Rough figures, taken from calculations and perturbed at random.

The approximate r2SCAN (VASP, relaxed) prediction for the dopant segregation energy referenced to the bulk of S_Si in the film at the a-Ti0.50(Si,Ge)0.50/Si0.5Ge0.5 interface (sample 24, site 2, neighbors: 4 Ti, 1 Ge, 3 Si) is about -1.87 eV.
In the approximate HSE06 description of As on Si's site next to Cl on C's site in 4H-SiC (P63mc), the E_b for neutral pair from neutral constituents (energy released on pairing) is 2.10 eV.
Within the approximate r2SCAN approximation, the 3D migration barrier for Be migration by the interstitial mechanism in MgO (Fm-3m, rock-salt, charge +2) takes the value about 2.2 eV.
Evaluating the electron Schottky barrier shift Δφ_Bn for the gallium impurity occupying silicon site 1 in plane 3, surrounded by 4 Si, at an amorphous Co0.50Si0.50 contact on silicon (sample 3) with approximate r2SCAN (Ansatz, unrelaxed) gives about 0.4 eV.
Within the approximate HSE06 approximation, the conduction band offset of Si0.5Ge0.5 with respect to Si for the interface of Si0.5Ge0.5 on Si(001) (remark: the alloy is an ordered stand-in) takes the value about -0.02 eV.
In the approximate HSE06 description of a defect pair of F in an interstitial position and Lu at the Hf position (F_i–Lu_Hf) in monoclinic HfO2 (remark: the host may rearrange around Lu_Hf–F_i(-1); Lu_Hf–F_i can rearrange into a lower defect), the (-1/-2) CTL above the VBM is 1.94 eV.
The predicted three-dimensional diffusion barrier (upper limit) for diffusion of interstitial Pt in rhombohedral LiTaO3 (net charge 0), using approximate r2SCAN, is about 1.2 eV.
Note that the approximate HSE06 E_b for neutral pair from neutral constituents (energy released on pairing) for a defect pair of the O self-interstitial and Ta at the Zr position (O_i–Ta_Zr) in monoclinic ZrO2 is 1.54 eV.
Question: For a defect pair of As at the Si position and As at the Si position (As_Si–As_Si) in zinc-blende Si0.5Ge0.5 (ordered alloy phase) (remark: As_Si–As_Si can rearrange into a lower defect), what is the E_b for neutral pair from neutral constituents (energy released on pairing) in approximate HSE06? Answer: 0.05 eV.
Q: What is the approximate HSE06 E_b for neutral pair from neutral constituents (energy released on pairing) for a defect pair of the Zn self-interstitial and Ag at the Zn position (Zn_i–Ag_Zn) in O1 Zn1? A: 3.31 eV.
